1. RbLiZrTe3 (P21/m): ML-r2SCAN+rVV10 distance to the next valence band 0.040 eV
2. CaZnHfO4 (Imma): ML-DFT (r2SCAN) distance to the next valence band 0.026 eV
3. P3Ir3Sb4 (I-43d): ML-DFT (r2SCAN) distance to the next valence band 0.010 eV
4. K3Na3BaCl8 (R-3m): ML-r2SCAN+rVV10 distance to the next valence band 0.002 eV
5. BaSr3F8 (Pm-3m): ML-DFT (r2SCAN) distance to the next valence band 0.004 eV
6. Cs2Al2O3Br2 (C2/m): ML-DFT (r2SCAN) distance to the next valence band 0.011 eV
7. Fr4Ca3Cl10 (P1): ML-r2SCAN+rVV10 distance to the next valence band 0.004 eV
8. Sr4MgZnW2N8 (C2/m): ML-DFT (r2SCAN) distance to the next valence band 0.043 eV